Wherever a method is named below, the value is a machine-learned estimate of what it would give, not a calculation or measurement. Some random noise has been added.

Our estimated HSE06 estimate of the attachment energy (one extra neutral interstitial joining a neutral cluster, positive if bound) for the O interstitial held at a monovacancy with three N substituted in its first shell in Ge is about 1.0 eV.
Density functional theory with estimated HSE06 puts the binding energy (positive if they attract) (between neutral defects) for the Sb–Cu complex (Sb(As)–Cuᵢ) in CuAu-I ordered GaInAs₂ (P4̄m2, ordered alloy) at 0.4 eV.
Q: What is the estimated r2SCAN segregation energy (negative when the best interface site is more stable than a site inside the semiconductor) for a single Sb atom replacing Si sitting between the Ca (fcc) film and the Si (111) surface (remark: an idealized interface)? A: about -0.7 eV.
The estimated HSE06 number for the binding energy (positive if they attract) (between neutral defects) of Br_O-Fe_i in alpha-quartz silica is -0.3 eV.
The predicted work of separation after relaxation for Cu (111) on LaGaO3 (100) (orthorhombic perovskite type) with Al at a coverage of 0.41 ML where the two meet (remark: this method failed a lab check: a work of adhesion's change between two substrates), using estimated r2SCAN+rVV10, is about 2.18 J m-2.
